Fm-3m Au(110) on Pnma YFeO3(001) was studied in ML-r²SCAN+rVV10 (remark: this method failed a lab check), where its work of separation W_sep equals 1.16 J/m².